Read every value below as a machine-learned estimate of what the stated method would give, not as a calculation or measurement. Some random noise has been added.

Property: pair binding energy for neutral defects (positive if bound); system: Y on Ge's site next to interstitial Mn in diamond-cubic Ge (Fd-3m); ML-estimated HSE06 value: 2.3 eV.
Going by ML-estimated HSE06, the complex binding energy (neutral pair from neutral constituents, positive if bound) for As_Ge-V_Si in zinc-blende SiGe (ordered mixed crystal) should be 1.86 eV.
With the ML-estimated HSE06 functional, the trapping energy (energy released when the neutral cluster binds one more neutral interstitial) for interstitial hydrogen trapped by a vacant site bordered by one Bi in substitutional positions in Si (elemental silicon) works out to about 2.3 eV.
Question: For the Cu(001)/TiSi-terminated Ti5Si3(10-11) (Mn5Si3 type) interface after the addition of 2.5e14 atoms/cm² of oxygen (remark: not checked against measurements), what is the impurity-modified work of separation in ML-estimated r²SCAN? Answer: 2.2 J/m2.
The predicted E_bind for neutral defects (> 0 is attractive) for a Hf interstitial next to a N interstitial (Hfᵢ–Nᵢ) in h-BN (P6₃/mmc, no. 194), using ML-estimated HSE06, is 4.72 eV.
ML-estimated r²SCAN best-site segregation energy (interface minus semiconductor interior) for a substitutional tellurium atom sitting between the TiAl2 (relaxed from COD 1528043) film and the Si(111) surface (remark: an idealized interface): -1.5 eV.
Going by ML-estimated r²SCAN, the solute segregation energy (energy with the dopant at its preferred interface site less that with it in the semiconductor) for a single tin atom replacing Si at the interface that Si(111) forms with Ti3Pt5 (relaxed from COD 1522192) (remark: an idealized interface) should be -0.4 eV.
Result for an interface between PtSn2 and Si(001) containing an extra chlorine atom between lattice sites (remark: an idealized interface), ML-estimated r²SCAN level, segregation energy (negative when the best interface site is more stable than a site inside the semiconductor): about -3.8 eV.
The ML-estimated HSE06 result for the interstitial binding energy (relative to the existing neutral cluster and a distant neutral interstitial, positive if bound) of one tantalum atom in an interstitial position bound to a vacancy with two S on neighbouring lattice sites in diamond-cubic Ge (Fd-3m) is 3.0 eV.
If ML-estimated r²SCAN is used for Cr(110) on MgO(001) (rock salt type) with sulfur at 6.3 atoms per nm² between them (remark: not checked against measurements), the resulting relaxed work of separation (cost per unit area of detaching the film, with the impurity on the more favourable face) is 0.32 J/m2.
Entry for the lithium interstitial held at a vacancy decorated with four N on adjacent substitutional sites in diamond-cubic Ge (Fd-3m) (remark: all defects neutral): ML-estimated HSE06 incremental interstitial binding energy = about 1.9 eV.
Turning to Co on the Ce site adjacent to Y on the Ce site in ceria (CeO2), the ML-estimated HSE06 pair binding energy (> 0 is attractive) for neutral pair from neutral constituents amounts to 0.5 eV.
